# Neural-network predictions for possibly hypothetical materials

glassy Sn22.6Ge6.5W3.2O67.7 by ML-r²SCAN (remark: a learned potential made the glass) → static relative permittivity 13
SnSrO3 (I4/mcm), Ga atom occupying a Sn lattice site (Ga_Sn), in the growth that favours it most by ML-r2SCAN with HSE06 band edges (remark: further charges may be stable) → formation energy with the Fermi level at midgap 0.8 eV
BaLa2MgO5 (Immm), (010) surface by ML-r2SCAN+U → ionisation energy 5.3 eV
VPt2 on InAlP2(001) by ML-r2SCAN with HSE06 band edges (remark: this method failed a lab check) → electron injection barrier 1.1 eV
bilayer NiTe by ML-r2SCAN+rVV10 (remark: this method failed a lab check) → work of separation W_sep 0.61 J m-2
HgxCd1−xSe (x = 0.25)/AlxGa1−xSb (x = 0.5625) heterojunction on InAs(001) by ML-HSE06 with spin–orbit coupling (remark: this method failed a lab check) → conduction-band edge of Al0.5625Ga0.4375Sb above that of Hg0.25Cd0.75Se 1.4 eV
β-Al1.25In0.25Ga0.5O3/β-(AlxGa1−x)2O3 (x = 0.125) heterojunction on β-In0.25Ga1.75O3(010) by an ML model of a dielectric-dependent hybrid with spin–orbit coupling (remark: this method failed a lab check) → conduction-band edge of β-Al0.25Ga1.75O3 above that of β-Al1.25In0.25Ga0.5O3 -0.5 eV
NiSi2(111)–ML PbI2 interface by ML-r2SCAN+rVV10 with HSE06 band edges (remark: this method failed a lab check) → electron injection barrier 0.2 eV
Cr3AcSeO10 (Pnma) by ML-r2SCAN+U → hole mass 12 mₑ
Ca5ZnTe6 (C2/m), Li on Zn's site by ML-r2SCAN+rVV10 with HSE06 band edges (remark: further charges may be stable) → (0/−) defect level above the top of the valence band 0.0 eV
Co(10-10)–ML α-In2Se3 (tetrahedral In down) interface by ML-r2SCAN+rVV10 → unrelaxed separation energy per unit area 3.0 J m-2
amorphous Si0.8Sc0.2O1.38N0.35 on monolayer WSe2 by ML-r2SCAN with hybrid band edges (remark: a learned potential made the glass; this method failed a lab check) → conduction-band edge of Si0.8Sc0.2O1.38N0.35 above that of WSe2 1.8 eV